Properties predicted by machine learning for real and hypothetical materials (not simulated directly)

Er5Ga3 on GaAs(001) | ML-r2SCAN with HSE06 band edges (remark: this method failed a lab check; 4f levels left out) | hole barrier height: 0.99 eV
Au<sub>5</sub>Sn on Cd<sub>2</sub>SeTe(001) | ML-r2SCAN with HSE06 band edges (remark: this method failed a lab check) | hole barrier height: 0.96 eV